Estimates, from a fitted model

# ML-estimated c lattice parameter [nm]
rhombohedral MnHf2MgO6 (R-3, no. 148) is 1.22
tetragonal HBa2LaTi4O12 (I4/mcm, no. 140) is 1.16
NaEu(NiN)4 (I4/mmm) is 1.07
trigonal Sn2Co2Eu (P-3m1, no. 164) is 0.90
rhombohedral Si2Ru3Sb2 (R3m, no. 160) is 1.58
tetragonal Sc2MgO4 (P41212, no. 92) is 1.12
rhombohedral V5Nb8Li3K3O35 (R32, no. 155) is 0.98
rhombohedral Cu3Al7Ca (R-3c, no. 167) is 1.21